Estimated by a model fitted to DFT

monoclinic HfO2 [P21/c], vacancy of O next to interstitial Cu by surrogate HSE06 → binding energy (positive if they attract) (v_O(+2) + Cu_i(+1) → v_O–Cu_i(+3)) 0.26 eV
elemental silicon, P$_\text{Si}$–Mn$_\text{i}$ pair by estimated HSE06 → binding energy (positive if they attract) (P_Si(+1) + Mn_i(+1) → P_Si–Mn_i(+2)) -0.32 eV
ZrO2 [P21/c], N migration by the interstitial mechanism, monoclinic, charge -1 by ML-r2SCAN → migration barrier 2.01 eV
germanium, Cr$_\text{i}$–O$_\text{i}$ pair by ML-predicted HSE06 → binding energy (positive if they attract) (Cr_i(0) + O_i(0) → Cr_i–O_i(0)) 0.57 eV
monoclinic gallium sesquioxide, In$_\text{Ga}$–Li$_\text{Ga}$ pair by estimated HSE06 → binding energy (positive if they attract) (In_Ga(0) + Li_Ga(-2) → In_Ga–Li_Ga(-2)) 0.04 eV
zinc monoxide, Ge substitutional on Zn complexed with an interstitial vanadium atom by surrogate HSE06 → binding energy (positive if they attract) (Ge_Zn(+2) + vanadium_i(+3) → Ge_Zn–vanadium_i(+5)) -2.19 eV
wurtzite GaN [P63mc], Fe on Ga's site next to interstitial Cu by estimated HSE06 (remark: shallow levels aren't counted) → transition level above valence band (+1/0) 1.88 eV
cubic scandium sesquioxide [#206], diffusion of Sc-site Y via Sc vacancies, bixbyite, q = -3 by estimated HSE06 → migration barrier 2.75 eV
aluminium nitride, Sb$_\text{Al}$–Se$_\text{N}$ pair by ML-predicted HSE06 → binding energy (positive if they attract) (Sb_Al(-1) + Se_N(0) → Sb_Al–Se_N(-1)) 1.93 eV
bromellite (beryllium monoxide), Li substitutional on Be complexed with an interstitial vanadium atom by ML-HSE06 → binding energy (positive if they attract) (between neutral defects) 7.4 eV
aluminium, diffusion of Al-site H via Al vacancies by ML-estimated r2SCAN → migration barrier 0.75 eV
magnesium monoxide, Be$_\text{i}$–Cu$_\text{i}$ pair by ML-HSE06 → binding energy (positive if they attract) (Fermi level at the conduction band's bottom) 0.85 eV